A fitted model's guesses for known or invented materials

ML-r2SCAN+U and HSE06 gives SrAlF5 in C2/c, No. 15 a static permittivity of 5.82.
ML-DFT-r2SCAN gives CaMg2F6 in P-31m, No. 162 a static permittivity of 5.76.
ML-DFT-r2SCAN predicts that TaHg2IrO6 in P41212, No. 92 has a static permittivity of 32.2.
ML-DFT-r2SCAN gives Mg6Hf2N6BrF in Fm-3m, No. 225 a static permittivity of 36.5.
ML-r2SCAN and HSE06 predicts that Cs2NaAlF6 in R3m, No. 160 has a static permittivity of 6.35.
ML-r2SCAN+U and HSE06 predicts that In2TeSeO7 in P-1, No. 2 has a static permittivity of 12.0.
ML-r2SCAN+U and HSE06 predicts that CuCaCoF6 in C2/c, No. 15 has a static permittivity of 6.7.
ML-DFT-r2SCAN predicts that BaZnAs2O7 in P-1, No. 2 has a static permittivity of 10.1.
ML-r2SCAN+rVV10 predicts that K2Mg3SiP4 in Ibam, No. 72 has a static permittivity of 11.4.
ML-r2SCAN+U and HSE06 predicts that K2Co(SeO3)2 in C2/m, No. 12 has a static permittivity of 8.0.
ML-r2SCAN and r2SCAN+rVV10 gives Sn3P3N in Pnnn, No. 48 a static permittivity of 14.3.
ML-DFT-r2SCAN gives PrYCl2O2 in P2/c a static permittivity of 12.1.
ML-PBEsol+U predicts that La3CI5 in P-1, No. 2 has a static permittivity of 13.5.
ML-DFT-HSE06 gives AlBO3 in R-3c, No. 167 a static permittivity of 8.1.
ML-r2SCAN and r2SCAN+rVV10 gives Si2Te3S in Cm a static permittivity of 7.3.
ML-DFT-r2SCAN gives SrCaBe3Ag2Bi4P4 in Cc, No. 9 a static permittivity of 25.7.
ML-r2SCAN and r2SCAN+rVV10 predicts that Ba11P10 in Immm, No. 71 has a static permittivity of 19.8.
ML-DFT-r2SCAN predicts that LaSc3N4 in P2/c, No. 13 has a static permittivity of 109.
ML-DFT-r2SCAN predicts that C3O3N2 in Cmcm, No. 63 has a static permittivity of 3.71.
ML-DFT-r2SCAN gives GaNbO3 in Pca21, No. 29 a static permittivity of 26.8.
ML-DFT-r2SCAN predicts that CaPbBi2O6 in R3 has a static permittivity of 32.2.
ML-r2SCAN+U and HSE06 gives SrCaMnSnO6 in P1, No. 1 a static permittivity of 21.4.
ML-DFT-r2SCAN gives BaAgP3O9 in P-1, No. 2 a static permittivity of 7.4.
ML-DFT-r2SCAN gives BaY2TiO6 in Pnma, No. 62 a static permittivity of 21.6.
ML-DFT-r2SCAN gives CaGa2As2O7 in P-1 a static permittivity of 8.0.
ML-r2SCAN and HSE06 gives AgGdCl4 in I41/a, No. 88 a static permittivity of 10.0.
ML-r2SCAN and r2SCAN+rVV10 gives BeIn2S4 in Pnma, No. 62 a static permittivity of 13.1.
ML-DFT-r2SCAN predicts that BaSrMgB6O12 in R-3, No. 148 has a static permittivity of 7.3.
ML-r2SCAN and PBEsol+U predicts that Ag2Cr2PO6 in P2, No. 3 has a static permittivity of 11.5.
ML-r2SCAN and r2SCAN+rVV10 gives CdZn4Te4S in Imm2, No. 44 a static permittivity of 10.2.
ML-DFT-r2SCAN gives MgSc2O4 in Pnma, No. 62 a static permittivity of 27.7.
ML-DFT-r2SCAN gives Na2CO2 in R-3, No. 148 a static permittivity of 5.33.